Note: every value here is a machine-learned estimate of the named method's result; none was calculated or measured. Some random noise has been added.

According to surrogate r2SCAN, the work of separation (relaxed, with the impurity staying on whichever surface gives the lower energy) for Os(0001) on B-ended aluminium diboride-type TiB2(0001) with Si at an areal density of 14.4 nm^-2 where the two meet (remark: not checked against measurements) equals about 2.7 J/m2.
We report the surrogate r2SCAN+rVV10 relaxed work of separation (cost per unit area of detaching the film, with the impurity on the more favourable face) for an overlayer of Ta(110) on Al2O3(100) (β-gallia structure) with Cl at 1.00 monolayer coverage at the buried interface (remark: this method failed a lab check: a work of adhesion's change between two substrates) as about 0.4 J/m2.
Surrogate r2SCAN+rVV10 | an interface holding a sheet density of 3.0e14 Si atoms per cm² between Cr(110) and fluorite-type ThO2(110) (remark: this method failed a lab check: a work of adhesion's change between two substrates) | film-substrate work of separation (including relaxation, with the impurity remaining on the surface where it is more stable) | about 2.1 J/m²
Using surrogate r2SCAN+rVV10, we find that the relaxed interfacial work of separation for Os(0001) on rutile-type TiO2(100) with 1.2e15 S atoms per square centimetre where the two meet (remark: this method failed a lab check: a work of adhesion's change between two substrates) is 0.3 J/m2.
Based on surrogate r2SCAN, the work of adhesion (energy per area to part the interface into relaxed surfaces, leaving the impurity where the energy is lower) for Nb(110) in contact with Ti-ended Mn5Si3-type Ti5Si3(0001) across an interface containing 0.44 ML of H (remark: not checked against measurements) is estimated at 2.9 J/m2.
The predicted film-substrate work of separation (including relaxation, with the impurity remaining on the surface where it is more stable) for the Al3Sc(111)-on-rhombohedral trifluoride-type AlF3(01-12) interface carrying 9.7 atoms of B per square nanometre (remark: not checked against measurements), using surrogate r2SCAN, is about 0.37 J/m2.
The film-substrate work of separation (including relaxation, with the impurity remaining on the surface where it is more stable) obtained with surrogate r2SCAN for a film of Rh(111) on monazite-type LaPO4(010) with Al at a coverage of 0.40 ML at the interface (remark: not checked against measurements) is 0.60 J/m2.
For Al(111) on TiSi-ended Mn5Si3-type Ti5Si3(0001) with an amount of F equivalent to 0.57 ML where the two meet (remark: not checked against measurements), the relaxed separation work (lower of the values for leaving the impurity on the film or on the substrate) at the surrogate r2SCAN level of theory is 1.06 J/m2.
